Properties predicted by machine learning for known or invented materials.

At the ML-r2SCAN+rVV10 level, Tl(0001) on VC(001) (rock salt structure) (remark: this method failed a lab check) shows a work of adhesion (at most twice the metal's surface energy) of 0.97 J/m².
At the ML-r²SCAN level, Ca<sub>2</sub>Pt<sub>4</sub>Ga<sub>3</sub>Al in No. 115 shows a reflectance (633 nm) of 68.2 %.
According to ML-r2SCAN+SOC, NaLiSmMn<sub>2</sub>Br<sub>9</sub> in No. 146 (remark: 4f levels left out) has a r2SCAN gap with the coupling of 3.50 eV.
According to ML-r2SCAN+SOC, caesium pertechnetate in No. 1 has a valence spin splitting of 0.81 meV.
According to ML-r²SCAN, LaPdZnIn<sub>3</sub> in No. 25 has an interband ε2 (1.25 eV) of 40.4.
According to ML-r²SCAN, InAl16Mn8Y in #143 has a lead of parallel spins over the best other order of -13 meV per magnetic atom.
At the ML-r2SCAN shifted to the HSE06 gap level, RaCu(SeO<sub>3</sub>)<sub>2</sub> in No. 14 shows an onset of direct absorption at 10 per μm of 4.43 eV.
According to ML-HSE06+SOC, the interface of In<sub>x</sub>Al<sub>1−x</sub>As (x = 0.3125) with ZnS<sub>0.5</sub>Se<sub>0.125</sub>Te<sub>0.375</sub> grown on In<sub>0.5</sub>Ga<sub>0.5</sub>P(001) has a predicted first layer's gap of 1.81 eV.